This document contains no calculations or measurements, only machine-learned estimates of what each named method would give. Some random noise has been added.

Entry for the defect in Si-I made by adding the Ta interstitial to a monovacancy with one Sb substituted in its first shell (remark: all defects neutral): ML-estimated hybrid DFT (HSE06) interstitial trapping energy = 3.08 eV.
The short answer is that the ML-estimated r2SCAN+rVV10 relaxed work of separation (cost per unit area of detaching the film, with the impurity on the more favourable face) for a layer of Ga(010) on a substrate of TiO2(110) (rutile type) with Si at 0.44 monolayer coverage sandwiched between them (remark: this method failed a lab check: a work of adhesion's change between two substrates) is about 0.96 J m⁻².
Estimated relaxed interfacial work of separation for TaN(11-20) (ε-TaN type) coated with NiAl(110), with 0.39 ML of O at the boundary (remark: not checked against measurements) (ML-estimated DFT (r2SCAN)): 0.98 J m⁻².
Within the ML-estimated hybrid DFT (HSE06) approximation, the complex binding energy (neutral pair from neutral constituents, energy released on pairing) for an oxygen-site vacancy adjacent to vanadium in an interstitial position in cubic Y₂O₃ takes the value 1.6 eV.
The ML-estimated hybrid DFT (HSE06) result for the binding energy (positive if they attract) (between neutral defects) of substitutional ruthenium neighboring zirconium in an interstitial position (Ru(Si)–Zrᵢ) in silicon is 1.92 eV.
In ML-estimated DFT (r2SCAN), the work of separation (relaxed separated slabs minus the joined interface, per unit area, with the impurity on its preferred side) associated with the Hf(0001)/rock salt-type LiCl(001) junction incorporating 7.0e14 P atoms per square centimetre (remark: not checked against measurements) is 0.3 J m⁻².
For the defect-pair binding energy (all species neutral, positive for attraction) of Bi substituting for Se and the Al-on-W substitution on neighbouring sites in single-layer WSe2, ML-estimated hybrid DFT (HSE06) yields about 1.2 eV.
The value we adopt for the ML-estimated DFT (r2SCAN) relaxed separation energy per unit area of Sn(100) on Hf-terminated orthorhombic perovskite-type SrHfO3(101) with H at an areal density of 13.6 nm^-2 between them (remark: not checked against measurements) is 0.03 J m⁻².
What does ML-estimated DFT (r2SCAN) give for the bulk-to-interface transfer energy (dopant energy at the best interface site minus that in the semiconductor) of one N atom in place of a host Si atom at the SiGe(001) face beneath a layer of a-Dy2O3 (remark: an idealized interface; a learned potential made the glass)? -2.2 eV.
With ML-estimated hybrid DFT (HSE06), the binding energy for neutral defects (> 0 is attractive) for the Co–Ti complex (Co_Mg–Ti_Mg) in MgO is 2.38 eV.
With ML-estimated DFT (r2SCAN), the dopant segregation energy (positive if the dopant prefers the semiconductor interior to every interface site) for Te at a site normally held by Si sitting between the ErAu film and the Si(111) surface (remark: an idealized interface) is about -1.6 eV.
